Machine-learning estimates, not calculations

ML-estimated HSE06 predicts that the P_Si substitutional defect with a vacancy left by a missing Si atom as its nearest neighbour in 3C-SiC (remark: shallow levels aren't counted) has a position of the +1/0 level above the VBM of 0.73 eV.
ML-HSE06 predicts that Lu on Si's site next to S on O's site in α-quartz SiO2 (remark: shallow levels aren't counted) has a +1/0 charge-state transition energy above the VBM of 2.41 eV.
ML-predicted HSE06 gives F substituting for O next to Li substituting for Al in α-Al2O3 [R-3c] (remark: shallow levels aren't counted) a +2/+1 level, VBM-referenced of 0.31 eV.
ML-estimated HSE06 gives a nearest-neighbor pair of a Cr interstitial and a Mg_Hf substitution in monoclinic HfO2 (remark: shallow levels aren't counted) a transition level for +2/+1 relative to the VBM of 1.8 eV.
estimated HSE06 gives interstitial H next to interstitial Na in Hf0.5Zr0.5O2 in hafnia's polar orthorhombic form, with Hf and Zr in alternate (001) planes (remark: shallow levels aren't counted) a transition level above valence band (0/-1) of 5.43 eV.
estimated HSE06 predicts that a complex of gallium on the indium site and substitutional scandium on the indium sublattice in bixbyite In2O3 [Ia-3] (remark: shallow levels aren't counted) has a +1/0 level relative to the VBM of 0.52 eV.
ML-estimated HSE06 gives Al on Si's site next to Ba on Si's site in diamond cubic Si [Fd-3m] (remark: shallow levels aren't counted) a ε(+2/+1) referenced to the valence band edge of 0.07 eV.
estimated HSE06 gives an Al_Ge substitution next to Be on the Ge site in quartz-type GeO2 (remark: shallow levels aren't counted) a E(-2/-3) − E_VBM of 4.09 eV.